According to ML-r²SCAN, La3CdScS7 [P63] has a minimum phonon thermal conductivity of 0.644 W/m-K.
According to ML-r²SCAN, monoclinic Hf2Mg12Bi4P [C2, No. 5] has an imaginary part of the interband dielectric function at 2 eV of 22.3.
At the ML-r²SCAN level, tetragonal In4Cu3Mn [I4/mmm, No. 139] shows a lowest free-carrier plasma energy of 5.94 eV.
At the ML-r2SCAN+rVV10 shifted to the HSE06 gap level, monoclinic As2Se2S [C2/m, No. 12] shows a threshold energy for direct absorption of 1 per micrometer of 1.32 eV.
According to ML-r²SCAN, cubic In2SnO4 [Fd-3m, No. 227] has an estimated direct gap E_g^dir of 1.73 eV.
According to ML-r2SCAN with HSE06 band edges, a Se antisite on the Ru site (Se_{Ru}) in rhombohedral ordered RuSe0.25S1.75 [R-3, No. 148] (defect formation energy minimized over growth conditions) (remark: further charges may be stable) has an energy of formation for net charge -1 with the electron chemical potential at the VBM of 3.32 eV.
At the ML-r2SCAN+rVV10 level, monoclinic Na2Cu2PaTe4 [Pm, No. 6] shows a CB1–CB2 separation within the CBM spin channel of 0.05 eV.
At the ML-r²SCAN level, Mg15Sn2Ge [Pnma] shows a volume-normalized absorption cross section of a small nanosphere in water (700–1350 nm) of 2.25 μm²/μm³.